Estimated by a model fitted to DFT

Calculations on Ga_Sc–Sr_Sc in C-type Sc₂O₃ with surrogate HSE06 yield a binding energy (positive if they attract) (between neutral defects) of 0.67 eV.